These calculated values have been blurred a little, so none is exact

| Compound | Symmetry | Case | Functional | Result |
|---|---|---|---|---|
| 4H-SiC | P63mc | Mg on Si's site next to interstitial F | approximate HSE06 | binding energy E_b (> 0 is attractive) for p-type limit, E_F = E_v 1.2 eV |
| wurtzite BeO | P63mc | interstitial H next to interstitial H | approximate HSE06 | ε(0/-2) − E_v 6.63 eV |